Surrogate-model predictions

| formula | space group | case | theory | result |
|---|---|---|---|---|
| monoclinic HfO2 | P21/c | B_Hf-N_i pair | surrogate HSE06 | binding energy (positive if they attract) (B_Hf(-1) + N_i(-3) → B_Hf–N_i(-4)) 0.66 eV |
| wurtzite GaN | - | Ni at an interstitial site directly beside Hf at a site normally held by Ga | surrogate HSE06 | binding energy (positive if they attract) (Hf_Ga(+1) + Ni_i(0) → Hf_Ga–Ni_i(+1)) 0.15 eV |
| 4H-SiC | - | Au at a site normally held by Si paired with Ge on the Si sublattice at nearest-neighbour distance | ML-estimated HSE06 | binding energy associated with Au_Si(+1) + Ge_Si(0) → Au_Si–Ge_Si(+1) -0.07 eV |